crystal & theory & barrier height Φ_Bn [eV] \\
\hline
Zn(0001) on TiO2-terminated BaTiO3(001) & ML-r²SCAN+rVV10 with HSE06 band edges & -0.01 \\
Pd(001) on Sb2O3(100) (valentinite structure) & ML-r²SCAN+rVV10 with HSE06 band edges & 1.63 \\
Ag(111) on rutile-type GeO2(110) & ML-r²SCAN+rVV10 with HSE06 band edges & 0.35 \\
Nb(110) on HfGeO4(001) & ML-r²SCAN+rVV10 with HSE06 band edges & 1.83 \\